Estimated by a model fitted to DFT

wurtzite GaN, Co_i interstitial beside As on the N site by surrogate HSE06 (remark: shallow levels aren't counted) -> ε(+2/+1) above the valence band maximum 1.43 eV
θ-Al2O3, O on Al's site next to W on Al's site by ML-predicted HSE06 (remark: shallow levels aren't counted) -> E(+3/+2) − E_VBM 1.54 eV
ceria (CeO2), Mg_Ce-F_i complex by ML-HSE06 (remark: shallow levels aren't counted) -> position of the -1/-3 level above the VBM 1.61 eV
bulk hexagonal BN, extra, interstitial carbon atom beside gallium replacing a boron atom by surrogate HSE06 (remark: shallow levels aren't counted) -> (0/-1) level measured from the valence band maximum 3.75 eV
Hf0.5Zr0.5O2 in hafnia's polar orthorhombic form, with Hf and Zr in alternate (001) planes, C in place of one O atom next to Si substituting for Zr by surrogate HSE06 (remark: shallow levels aren't counted) -> +6/+4 thermodynamic level (from VBM) 2.23 eV
monoclinic ZrO2, complex of substitutional C on the O site and the V_Zr defect at nearest-neighbour separation by ML-predicted HSE06 (remark: shallow levels aren't counted) -> (-1/-2) level measured from the valence band maximum 4 eV
rutile GeO2 (P42/mnm), Ca on the Ge sublattice and the Mg_Ge substitutional defect side by side by ML-predicted HSE06 (remark: shallow levels aren't counted) -> thermodynamic -2/-3 level above the valence band 2.08 eV
wurtzite AlN (P63mc), 1NN complex of an empty Al lattice site with Mo occupying one Al site by surrogate HSE06 (remark: shallow levels aren't counted) -> transition level above valence band (+3/+2) 0.04 eV
wurtzite ZnO (P63mc), Ga-on-O substitution directly beside the V_Zn defect by ML-HSE06 (remark: shallow levels aren't counted) -> energy of the +1/0 transition above the valence band top 1.95 eV
4H-SiC (P63mc), interstitial Cl atom and substitutional Li on the Si site on neighbouring sites by surrogate HSE06 (remark: shallow levels aren't counted) -> thermodynamic 0/-1 level above the valence band 1.08 eV
anatase (TiO2), Cl atom at an interstitial site beside substitutional C on the O sublattice by ML-estimated HSE06 (remark: shallow levels aren't counted) -> transition level above valence band (+7/+5) 2.11 eV
monoclinic HfO2, La occupying one Hf site paired with B substituting for Hf at nearest-neighbour distance by surrogate HSE06 (remark: shallow levels aren't counted) -> +1/0 thermodynamic level (from VBM) 0.55 eV
C (Fd-3m), nearest-neighbor pair of Ru on the C site and a Mg_C substitution by surrogate HSE06 (remark: shallow levels aren't counted) -> ε(+1/0) above the valence band maximum 2.16 eV
Si2N2O (Cmc21), Na at a Si site paired with a Zr_Si substitution by ML-HSE06 (remark: shallow levels aren't counted) -> thermodynamic charge transition level (0/-1) from the valence band 1.3 eV
CaF2 (Fm-3m), Al_Ca-Na_Ca complex by ML-predicted HSE06 (remark: shallow levels aren't counted) -> ε(+1/0) above the valence band maximum 0.99 eV
monoclinic Ga2O3, Ga vacancy as a nearest neighbour of Li occupying one Ga site by ML-HSE06 (remark: shallow levels aren't counted) -> ε(0/-1) above the valence band maximum 1.77 eV
InGaZnO4 (P2/m), nearest-neighbour pair of the Mn_In substitutional defect and Re at a site normally held by Ga, an ordered alloy by surrogate HSE06 (remark: shallow levels aren't counted) -> ε(+1/0) referenced to the valence band edge 2.88 eV
zinc-blende GaAs, F_As-Lu_Ga complex by ML-estimated HSE06 (remark: shallow levels aren't counted) -> thermodynamic 0/-2 level above the valence band 1.24 eV
rutile SnO2, Mg occupying one Sn site directly beside the C-on-O substitution by ML-predicted HSE06 (remark: shallow levels aren't counted) -> +2/0 level, VBM-referenced 2.5 eV
rhombohedral LaAlO3, O vacancy paired with Sc at a site normally held by Al at nearest-neighbour distance by ML-estimated HSE06 (remark: shallow levels aren't counted) -> location of ε(+1/0) above the valence band edge 3.89 eV
C-type Y2O3, Sb_Y substitution beside Nb substituting for Y by estimated HSE06 (remark: shallow levels aren't counted) -> +2/+1 ionization level above the VBM 3.51 eV
zinc-blende SiGe (F-43m), Ga on Si's site next to O on Si's site, an ordered alloy by estimated HSE06 (remark: shallow levels aren't counted) -> ε(0/-1) referenced to the valence band edge 0.65 eV
zinc-blende ZnTe, Zr on the Zn sublattice in the first coordination shell of the As_Te substitutional defect by estimated HSE06 (remark: shallow levels aren't counted) -> +1/-1 level relative to the VBM 1.64 eV
bixbyite In2O3, Be on In's site next to a vacancy of In by ML-predicted HSE06 (remark: shallow levels aren't counted) -> thermodynamic -1/-3 level above the valence band 2.51 eV